A fitted model's guesses (not simulated directly)

| Crystal | Space group | Theory | Direct absorption edge (α = 10 μm⁻¹) [eV] |
|---|---|---|---|
| monoclinic Ba2HgTeO6 | C2/m, no. 12 | ML-r2SCAN shifted to the HSE06 gap | 3.72 |